yttrium disulfide(112) in P2_1/c by ML-r²SCAN → IP 5.0 eV
CuHTe(100) in Pnma by ML-r²SCAN → IP 4.4 eV
Na2HfW3O12(100) in P4_332 by ML-r²SCAN → IP 7.4 eV
MnSbCl4(11-1) in P2/c by ML-r²SCAN+rVV10 → IP 6.3 eV